These calculated values have been blurred a little, so none is exact

| crystal | space group | system | method | remark | result |
|---|---|---|---|---|---|
| monoclinic hafnium dioxide | - | C_O-In_Hf | approximate hybrid DFT (HSE06) | the host may rearrange around C_O–In_Hf(+5) | (+5/+3) thermodynamic transition level above the valence band edge 2.58 eV |
| α-aluminium oxide | - | C_Al-Ge_Al | approximate hybrid DFT (HSE06) | - | (+2/+1) thermodynamic transition level above the valence band edge 4.09 eV |
| 4H-SiC | P63mc | interstitial H next to interstitial H | approximate hybrid DFT (HSE06) | - | pairing energy (neutral defects, energy released on pairing) 2.08 eV |